Estimated by a model fitted to DFT

I-4 ZnGa2Te4(100) on Fd-3m ZnGa2O4(100) by ML-estimated r2SCAN+rVV10 -> work of separation 1.13 J/m²
Fm-3m VH2(110) on F-43m TiPtGe(110) by ML-estimated r2SCAN+rVV10 (remark: this method failed a lab check: work of separation) -> work of separation 3.07 J/m²
Na2S (111) on a RbSmS2 (0001) substrate by ML-estimated r2SCAN+rVV10 -> work of separation 0.44 J/m²
Na2Te (111) on a WSe2 (0001) substrate by ML-estimated r2SCAN+rVV10 -> work of separation 0.27 J/m²
Al (110) on a Ba2ZrS4 (001) substrate by ML-estimated r2SCAN+rVV10 (remark: this method failed a lab check: work of separation) -> work of separation 0.79 J/m²
CoGe2 (110) on a Ta2AlC (0001) substrate by ML-estimated r2SCAN+rVV10 -> work of separation 4.84 J/m²
HoTl (100) on an YRh2 (111) substrate by ML-estimated r2SCAN+rVV10 -> work of separation 3.5 J/m²
HfMo2 (111) on a B6P (01-12) substrate by ML-estimated r2SCAN+rVV10 (remark: this method failed a lab check: work of separation) -> work of separation 4.57 J/m²
TaB2 (10-11) on a PbI2 (0001) substrate by ML-estimated r2SCAN+rVV10 (remark: this method failed a lab check: work of separation) -> work of separation 0.34 J/m²
Ni3C (11-23) on a Li2PdO2 (001) substrate by ML-estimated r2SCAN+rVV10 (remark: this method failed a lab check: work of separation) -> work of separation 1.14 J/m²
Pnnm Pd2B(010) on R-3m NaInS2(10-14) by ML-estimated r2SCAN+rVV10 (remark: this method failed a lab check: work of separation) -> work of separation 1.02 J/m²
LiGa (110) on a Ru (10-10) substrate by ML-estimated r2SCAN+rVV10 -> work of separation 3.29 J/m²
BaCl2 (100) on a ScVO4 (110) substrate by ML-estimated r2SCAN+rVV10 -> work of separation 0.66 J/m²
Hf (0001) on an Yb (110) substrate by ML-estimated r2SCAN+rVV10 -> work of separation 2.05 J/m²
I4/mmm In(110) on P-31m SrSb2O6(10-12) by ML-estimated r2SCAN+rVV10 (remark: this method failed a lab check: work of separation) -> work of separation 1.28 J/m²
Ta3AlC2 (0001) on a SrCO3 (001) substrate by ML-estimated r2SCAN+rVV10 (remark: this method failed a lab check: work of separation) -> work of separation 1.07 J/m²
Hf (10-10) on a ScGe2 (010) substrate by ML-estimated r2SCAN+rVV10 -> work of separation 4.09 J/m²
ZrN (100) on a Ta (110) substrate by ML-estimated r2SCAN+rVV10 -> work of separation 3.4 J/m²
Nb (110) on a Ta2Si (101) substrate by ML-estimated r2SCAN+rVV10 -> work of separation 4.22 J/m²
Fm-3m Cs2ZrCl6(110) on Fd-3m Gd2Ti2O7(110) by ML-estimated r2SCAN+rVV10 -> work of separation 0.54 J/m²
Ta2O5 (100) on a CoF2 (101) substrate by ML-estimated r2SCAN+rVV10 -> work of separation 2.25 J/m²
AuSn4 (110) on a HoNiSb (110) substrate by ML-estimated r2SCAN+rVV10 (remark: this method failed a lab check: work of separation) -> work of separation 1.5 J/m²
Ti (10-11) on a ZnIn2Se4 (100) substrate by ML-estimated r2SCAN+rVV10 (remark: this method failed a lab check: work of separation) -> work of separation 2.36 J/m²
Ti2AlN (0001) on a bcc W (100) substrate by ML-estimated r2SCAN+rVV10 -> work of separation 5.05 J/m²